Crystal & Space group & Case & Method & Remark & Result \\
\hline
LaSrSeS & R3m & - & ML-r2SCAN+rVV10 & - & formation energy from the elements -2.37 eV atom⁻¹ \\
Cs$_4$MgF$_6$ & R$\bar{3}$c & - & ML-r2SCAN+rVV10 & - & hole mass 14.9 m_0 \\
silicon pyrophosphate & P6$_3$/m & point defect Al$_\text{Si}$ & ML-HSE06 & further charges may be stable & E(0/-) - E$_{VBM}$ 0.87 eV \\
Ba$_2$NiO$_3$ & Immm & (010) surface plane & ML-r2SCAN+rVV10 & - & ionization energy 2.48 eV \\
Sr$_2$Ga & I4/mmm & (211) surface plane & an ML model of the study of adsorption in HSE06+D4 (starting from r2SCAN's structures) & - & E$_{ads}$(N) from HSE06+D4 -0.99 eV \\
hafnium magnesium aluminum oxide glass (Hf$_{0.7}$Mg$_{0.2}$Al$_{0.1}$O$_{1.75}$) & - & - & ML-r2SCAN+rVV10 & a learned potential made the glass & material density 8.11 g/cm³ \\
Sr$_6$CaMn$_4$O$_{13}$ & P2$_1$ & - & ML-r2SCAN+U & - & hole mass 19.0 m_0 \\
amorphous Sb13Se87 & - & - & ML-HSE06 & a learned potential made the glass & estimated bandgap without tail states 1.75 eV \\
Li$_2$Sn$_2$S$_3$ & P$\bar{1}$ & (1$\bar{1}$0) surface plane & ML-RPBE & - & RPBE-calculated carbon adsorption energy ΔE_C* 4.67 eV \\
MgGeO3 & R-3 & (01-12) surface, from the bulk band edges & ML-r2SCAN & - & ionization energy 7.27 eV \\
Ag$_5$LaF$_8$ & I$\bar{4}$m2 & - & ML-HSE06 & - & ε$_∞$ 2.92 \\
LaMg$_3$Sb$_3$ & P6$_3$/mmc & (11$\bar{2}$4) surface plane & ML-r2SCAN+rVV10 & - & ionization energy 4.39 eV \\
Al$_x$Ga$_{1-x}$As (x = 0.6875)–Al$_{0.0625}$Ga$_{0.9375}$As$_{0.75}$P$_{0.25}$ heterointerface grown on GaAs(001) & - & - & ML-HSE06+SOC & this method failed a lab check & valence band offset ΔE$_v$ (positive if lower in Al$_{0.0625}$Ga$_{0.9375}$As$_{0.75}$P$_{0.25}$) -0.29 eV \\
non-crystalline Ti-Fe-B (33 at.% Fe and 25 at.% B, balance Ti) & - & - & ML-r2SCAN & a learned potential made the glass & formation energy -0.19 eV atom⁻¹ \\
In$_{0.5}$Al$_{0.125}$Ga$_{0.375}$As$_{0.6875}$P$_{0.3125}$–GaAs heterointerface grown on InP(001) & - & - & ML-HSE06+SOC & this method failed a lab check & conduction band offset ΔE$_c$ (positive if lower in In$_{0.5}$Al$_{0.125}$Ga$_{0.375}$As$_{0.6875}$P$_{0.3125}$) -0.04 eV \\
zircon-type holmium phosphate & - & 300 K & ML-r2SCAN & - & phonon thermal conductivity of the isotopically pure crystal 16.3 W/mK \\
ThB2O5 & C2/c & at 300 K & ML-r2SCAN & - & phonon thermal conductivity of the isotopically pure crystal 1.94 W/mK \\
Rb2La18Sb4P3Se9 & R3m & - & ML-r2SCAN+rVV10 & - & estimated VBM–CBM gap 0.00 eV \\
HgZn$_3$Te$_4$ & P$\bar{4}$3m & 300 K & ML-r2SCAN+rVV10 & - & phonon thermal conductivity of the isotopically pure crystal 3.10 W/mK \\
LuBiO$_4$ & P2/c & Bi_Lu + Lu_Bi antisite pair, charge: 0 & ML-r2SCAN & - & antisite pair formation energy (nearby sites) 1.35 eV \\
silicon lanthanum yttrium oxide glass (Si$_{0.48}$La$_{0.46}$Y$_{0.06}$O$_{1.74}$) & - & - & ML-r2SCAN & a learned potential made the glass & formation energy -3.39 eV atom⁻¹ \\
C$_{10}$H$_8$O$_6$Fe & C2/c & - & ML-r2SCAN+rVV10 & - & average electron effective mass 6.1 m_0 \\
KErMo$_2$O$_8$ & I$\bar{4}$ & temperature: 300 & ML-r2SCAN & - & Tr(κ$_L$)/3 of the isotopically pure material at 300 K (BTE, r2SCAN functional) 2.44 W/mK \\
Sb(0001) on a Sc$_2$O$_3$(110) substrate & - & - & ML-r2SCAN+rVV10 with HSE06 band edges & - & φ$_{Bn}$ 3.18 eV \\
Ti$_{12}$Ge$_3$Nb & P4/mmm & (113) surface plane & ML-r2SCAN & - & vacuum work function 3.96 eV \\
HfNbNi$_6$ & P$\bar{6}$m2 & - & ML-r2SCAN & - & estimated VBM–CBM gap 0.00 eV \\
B1 ThSe(100) deposited on hexagonal AlN(11$\bar{2}$0) & - & - & ML-r2SCAN+rVV10 & this method failed a lab check & ideal work of separation 1.29 J/m² \\
Rb2La2(SeO3)(TeO3)Br4 & Pm & - & ML-HSE06 & - & estimated VBM–CBM gap 5.02 eV \\
SrCdF4 & Cmc21 & interstitial Cd, in the growth that favours it most & ML-r2SCAN with HSE06 band edges & further charges may be stable & energy of defect formation with the Fermi level at the gap centre -1.10 eV \\
Si$_{32}$Ta$_{2.8}$O$_{53.4}$N$_{11.7}$ glass & - & - & ML-r2SCAN & a learned potential made the glass & estimated gap with tail states 2.87 eV \\
orthorhombic Cu$_2$SnTe$_3$(010) contact to tetragonal FeF$_2$(101) & - & - & ML-r2SCAN+rVV10 with HSE06 band edges & this method failed a lab check & φ$_{Bn}$ 2.00 eV \\
CaIrPtRh & P-3m1 & (0001) surface & ML-r2SCAN & - & vacuum work function 2.41 eV \\